According to ML-DFT-r2SCAN, Al3Sr on amorphous HfO2 with 4.5 O/nm² between them (remark: a learned potential made the glass; this method failed a lab check) has an effective work function of 3.36 eV.
According to ML-DFT-r2SCAN, the interface between largely disordered Mg and a-Al2O3, with 7 O/nm² at the interface (remark: a learned potential made the glass; this method failed a lab check) has an effective work function of 3.08 eV.
At the ML-DFT-r2SCAN level, the interface between MnW and a-ZrO2 (remark: a learned potential made the glass; this method failed a lab check) shows an effective work function of 4.11 eV.
According to ML-DFT-r2SCAN, the interface between largely disordered PtNi and a-ZrO2, with 4.5 O/nm² at the interface (remark: a learned potential made the glass; this method failed a lab check) has an effective work function of 5.53 eV.
At the ML-DFT-r2SCAN level, Tc3Mo on amorphous ZrO2 (remark: a learned potential made the glass; this method failed a lab check) shows an effective work function of 4.17 eV.
At the ML-DFT-r2SCAN level, BaLa on amorphous HfO2 with 2 O/nm² between them (remark: a learned potential made the glass; this method failed a lab check) shows an effective work function of 3.25 eV.
According to ML-DFT-r2SCAN, CdW on amorphous HfO2 (remark: a learned potential made the glass; this method failed a lab check) has an effective work function of 3.81 eV.
At the ML-DFT-r2SCAN level, the interface between crystalline Al3Tc and a-HfSiO4, with 2 O/nm² at the interface (remark: a learned potential made the glass; this method failed a lab check) shows an effective work function of 4.15 eV.